Machine-learning estimates for real and hypothetical materials (not calculations).

Within ML-r²SCAN, Y6Te2O (P21/c) is found to have a C44 of 45 GPa.
Within ML-r²SCAN, AuW2P2 (P4/mbm) is found to have a C44 of 70 GPa.